Estimated by a model fitted to DFT

* zinc-blende gallium arsenide (F-43m), Be<sub>Ga</sub>–C<sub>i</sub>: ML-estimated hybrid DFT (HSE06) pair binding energy (E<sub>F</sub> at the CBM, positive means attraction) 0.28 eV
* 4H-silicon carbide, C<sub>i</sub>–K<sub>i</sub>: ML-predicted hybrid DFT (HSE06) (remark: shallow levels aren't counted) charge-state transition level (2+/+) referenced to the VBM 0.94 eV
* ferroelectric orthorhombic hafnium oxide, Na<sub>Hf</sub>–Y<sub>Hf</sub>: ML-predicted hybrid DFT (HSE06) (remark: shallow levels aren't counted) charge-state transition level (+/0) under the CBM 5.48 eV
* C (Fd-3m), interstitial Fe next to interstitial Li: estimated hybrid DFT (HSE06) pair binding energy (Fe<sub>i</sub>[+] + Li<sub>i</sub>[+] -> (Fe<sub>i</sub>-Li<sub>i</sub>)[2+], positive means attraction) -0.36 eV
* β-gallium oxide, interstitial silicon (Si<sub>i</sub>) diffusion, +2 charge state: estimated DFT (r2SCAN) migration barrier 1.07 eV
* SiO2 (P3221), P migration by the vacancy mechanism, α-quartz, on O's site, paired with a vacancy of O, charge +1: surrogate hybrid DFT (HSE06) migration barrier 4.01 eV
* wurtzite GaN (P63mc), Sr on Ga's site next to Zn on Ga's site: estimated hybrid DFT (HSE06) pair binding energy (E<sub>F</sub> at the CBM, positive means attraction) -0.41 eV
* wurtzite aluminum nitride, As<sub>Al</sub>–Lu<sub>Al</sub>: ML-hybrid DFT (HSE06) pair binding energy (As<sub>Al</sub>[2+] + Lu<sub>Al</sub>[0] -> (As<sub>Al</sub>-Lu<sub>Al</sub>)[2+], positive means attraction) 0.15 eV